1. K2U(AsO4)2 in P-3, no. 147: ML-r2SCAN+U me* 15.1 m_e
2. HgTa2(P2O7)3 in P2_1/c, no. 14: ML-DFT (r2SCAN) me* 3.2 m_e
3. NH4BiBO4·H2O in Pnma, no. 62: ML-r2SCAN+U+rVV10 me* 1.21 m_e
4. YAlGaBO6 in P-1, no. 2: ML-r2SCAN+rVV10 me* 0.52 m_e
5. Y2O2Se in P-3m1, no. 164: ML-DFT (r2SCAN) me* 0.62 m_e
6. Cs2SnTeSeS in C2/m, no. 12: ML-r2SCAN+rVV10 me* 0.74 m_e
7. Mn2ScNbO6 in R3, no. 146: ML-r2SCAN+U+rVV10 me* 3.6 m_e
8. TlPaI6 in C2/m, no. 12: ML-r2SCAN+rVV10 me* 10.2 m_e